Surrogate-model predictions

1. cubic InP (space group F-43m), complex of Cl substituting for P and Ti at a site normally held by In at nearest-neighbour separation: ML-predicted HSE06 (remark: shallow levels aren't counted) energy of the +1/0 transition below the conduction band bottom 0.12 eV
2. wurtzite ZnO, C on O's site next to S on O's site: ML-estimated HSE06 (remark: shallow levels aren't counted) distance of the +4/+2 level below the conduction band 2.18 eV